Estimated by a model fitted to DFT

| compound | functional | remark | result |
|---|---|---|---|
| hexagonal BaAg₅ (0001) on cubic HoTl (111) | ML-estimated r2SCAN+rVV10 | - | work of interfacial separation 1.82 J/m² |
| trigonal Ti₂O (0001) on cubic LiCl (100) | ML-estimated r2SCAN+rVV10 | this method failed a lab check: work of separation | work of interfacial separation 0.78 J/m² |
| orthorhombic FeAl₃Si₂ (001) on cubic NbO (110) | ML-estimated r2SCAN+rVV10 | - | work of interfacial separation 2.62 J/m² |
| orthorhombic Al₄CO₄ (110) on hexagonal Na₃As (101̄0) | ML-estimated r2SCAN+rVV10 | - | work of interfacial separation 1.49 J/m² |
| cubic VN (100) on tetragonal Ta₂B (001) | ML-estimated r2SCAN+rVV10 | - | work of interfacial separation 4.07 J/m² |
| Ru (0001)/Ta₂Si (101) interface | ML-estimated r2SCAN+rVV10 | this method has passed no lab check, and failed one on pairs that react | work of separation (WoS) 5.14 J/m² |
| hexagonal Dy (0001) on rhombohedral B₆P (011̄2) | ML-estimated r2SCAN+rVV10 | this method failed a lab check: work of separation | work of interfacial separation 3.84 J/m² |
| tetragonal TiAl (001) on tetragonal FePt (100) | ML-estimated r2SCAN+rVV10 | - | work of interfacial separation 5.54 J/m² |
| cubic LuRh₂ (110) on orthorhombic TiSi (110) | ML-estimated r2SCAN+rVV10 | - | work of interfacial separation 4.55 J/m² |
| Fd-3m YPt2(110) on Pa-3 PdAs2(110) | ML-estimated r2SCAN+rVV10 | - | work of interfacial separation 2.68 J/m² |
| Cmcm HfGe2(021) on Cmcm Hf3AlN(001) | ML-estimated r2SCAN+rVV10 | - | work of interfacial separation 2.72 J/m² |
| Pm-3m SrMg(100) on Pnma LaAsTe(101) | ML-estimated r2SCAN+rVV10 | this method failed a lab check: work of separation | work of interfacial separation 1.27 J/m² |
| R3m NiS(02-21) on Pm-3m SmRh(110) | ML-estimated r2SCAN+rVV10 | - | work of interfacial separation 2.61 J/m² |
| tetragonal Pb₂ZrTiO₆ (110) [perovskite (100)] on orthorhombic perovskite BaTiO₃ (100) | ML-estimated r2SCAN+rVV10 | - | work of interfacial separation 2.46 J/m² |
| Fm-3m ThP(100) on Pca21 PtGeSe(010) | ML-estimated r2SCAN+rVV10 | this method failed a lab check: work of separation | work of interfacial separation 1.41 J/m² |
| Au (001)/YF₃ (001) interface | ML-estimated r2SCAN+rVV10 | this method failed a lab check: a work of adhesion's change between two substrates | work of separation (WoS) 0.56 J/m² |